amorphous Zn67Si19W14 oxide by ML-r2SCAN (remark: a learned potential made the glass) → total dielectric constant (electronic + ionic) 11